Rough figures, taken from calculations and perturbed at random

formula  space group  system  method  remark  result
wurtzite GaN  -  complex of Mg at a Ga site and S in place of one N atom  approximate HSE06  -  binding energy (positive if they attract) (Fermi level at the valence band's top) 0.5 eV
silicon  -  Pt_Si-Li_i pair  approximate HSE06  at or just beyond a band edge in HSE06  transition level above valence band (+2/+1) 0.27 eV
beta-Ga2O3  C2/m  Ti_Ga-O_i complex  approximate HSE06  -  transition level above valence band (+2/+1) 1.1 eV
2H-MoS2  P63/mmc  Nb_Mo-V_Mo pair  approximate HSE06  -  energy lowering upon pairing, Nb_Mo(-1) + v_Mo(0) → Nb_Mo–v_Mo(-1) 0.38 eV